Neural-network predictions for known or invented materials (not calculations):

Calculations on the (001) surface of nickel molybdate (NiMoO4) (I41/a, No. 88) with ML-RPBE yield an adsorption energy of H by RPBE of 0.11 eV.

With an ML model of the study of adsorption in HSE06+D4 (starting from r²SCAN's structures), we obtain for a (01-12)-oriented Cu2NiAs3 surface (P-3m1, No. 164) an adsorption energy of S by HSE06+D4 of -0.31 eV.

With ML-r²SCAN, we obtain for a (211)-oriented Fe3GaSi surface (P213, No. 198) an adsorption energy of O by r2SCAN of -0.98 eV.

With ML-RPBE, we obtain for a (101)-oriented NaLaFeO4 surface (P4/nmm, No. 129) an adsorption energy of N by RPBE of 1.52 eV.